Machine-learning estimates, not calculations

Zn$_{3}$Mo$_{2}$O$_{9}$(001) on trigonal La$_{2}$O$_{3}$(0001) / surrogate r²SCAN+rVV10 / work of separation per unit area 1.3 J/m²
ZrMo$_{2}$(100) on ZnO(11$\bar{2}$0) / surrogate r²SCAN+rVV10 (remark: this method failed a lab check: work of separation) / work of separation per unit area 3 J/m²
Co$_{2}$MnGa(100) on LaRh(001) / surrogate r²SCAN+rVV10 / work of separation per unit area 3.1 J/m²
Co$_{2}$Al$_{9}$(101) on NbSe$_{2}$(0001) / surrogate r²SCAN+rVV10 / work of separation per unit area 1.8 J/m²
LuS(100) on Cu$_{3}$Sn(001) / surrogate r²SCAN+rVV10 / work of separation per unit area 1.5 J/m²
TaP(101) on Fe$_{3}$O$_{4}$(110) / surrogate r²SCAN+rVV10 / work of separation per unit area 2.6 J/m²
Zr$_{9}$S$_{2}$(001) on Mo$_{3}$Ge(100) / surrogate r²SCAN+rVV10 / work of separation per unit area 4.5 J/m²
Na(110) deposited on CaWO$_{4}$(112) (scheelite structure) / surrogate r²SCAN+rVV10 (remark: this method failed a lab check: a work of adhesion's change between two substrates) / interface separation energy 0.7 J/m²